Crystal & Symmetry & Case & Theory & Remark & Result \\
\hline
AcY3Cu2Pt4 & P4/mbm & (201) surface & ML-r2SCAN & - & work function Φ 3.25 eV \\
a-ZrO2 with a crystalline MoZn overlayer, with 4.5 interfacial O atoms per nm² & - & - & ML-r2SCAN & a learned potential made the glass; this method failed a lab check & gate electrode EWF 4.55 eV \\
LiSScTeSe2 & R3m & - & ML-r2SCAN & - & estimated energy band gap 0.52 eV \\
non-crystalline SiO2–Y2O3–Ta2O5–Sc2O3 (86.4 mol% SiO2, 6.2 mol% Y2O3, 5.1 mol% Ta2O5, 2.3 mol% Sc2O3) & - & - & an ML model of a learned potential & - & mass density ρm 2.99 g/cm3 \\